Estimates, from a fitted model

# ML-estimated band gap [electronvolts]; ML-estimated formation energy [eV per atom]; ML-estimated Debye temperature [K]
Bi1.84Lu0.16PdO4, 1.33 -1.28 232
orthorhombic LiSi2N2.85As0.15 [Cmc21], 5.49 -1.26 894
Gd2Br2.7NCl0.3, 3.35 -2.14 190
BCoO3, 2.34 -1.95 741
AgLaBaS3, 2.67 -1.91 244
Sn0.99Si0.01S [Pnma], 1.13 -0.53 221
Tl0.5Cd1.05GePb0.7S4, 2.20 -0.56 201
VAl3O7, 3.74 -3.08 695